amorphous 83.1SiO$_{2}$–9.3Ta$_{2}$O$_{5}$–7.7SrO (mol%); ML-DFT-r2SCAN (remark: a learned potential made the glass); estimated gap with tail states: 3.98 eV
Bi1 Ga1 La4 (C2/m); ML-DFT-r2SCAN; estimated band gap: 0.00 eV
K1 Li2 Mn9 Rb3 Te12 (P$\bar{1}$); ML-r²SCAN+rVV10; bulk modulus: 20.7 GPa
AlVO$_{4}$ (aluminium orthovanadate) (P$\bar{1}$); ML-DFT-r2SCAN; bulk modulus: 127 GPa
monolayer MoSe$_{2}$/Mg(0001) interface; ML-r²SCAN+rVV10; unrelaxed work of separation: 0.50 J/m²
Ba1 C1 F1 K1 O3 (I4); ML-DFT-r2SCAN; hole mass: 3.7 m_e
monolayer MoS$_{2}$/VN(100) interface; ML-r²SCAN+rVV10; unrelaxed work of separation: 0.68 J/m²
Ag1 Cd1 O2 (P4/mmm); ML-DFT-PBEsol; phonon-limited resistivity at 300 K: 17.9 μΩ cm
Fm$\bar{3}$m KBr(100) deposited on P6$_{3}$mc CdS(11$\bar{2}$0); ML-r²SCAN+rVV10 with HSE06 band edges; valence offset (film less substrate): -1.09 eV
Cr2 O9 P6 S9 (C2/c); ML-r²SCANh; electronic permittivity: 3.42
(001)-oriented As2 Ba1 Tl2 surface (P2/m); an ML model of the study of adsorption in HSE06+D4 (starting from r²SCAN's structures); adsorption energy of CO by HSE06+D4: -0.28 eV
ZnBr$_{2}$·2H$_{2}$O (C2/c); ML-DFT-r2SCAN; electronic permittivity: 2.87